Surrogate-model predictions

According to estimated r²SCAN+rVV10, TaN (11-20) [P-62m] deposited on hexagonal LaZn5 (0001) has a work of separation of 2.3 J/m².